Machine-learning estimates, not calculations

compound & space group & system & theory & migration barrier [eV] \\
\hline
corundum aluminum(III) oxide & R$\bar{3}$c & Na–vacancy pair moving on the Al sublattice, q=-5 & surrogate r²SCAN & 2.51 \\
monoclinic hafnium(IV) oxide & P2$_1$/c & Pd$_{\mathrm{i}}$ diffusion, q=0 & ML-estimated r²SCAN & 2.35 \\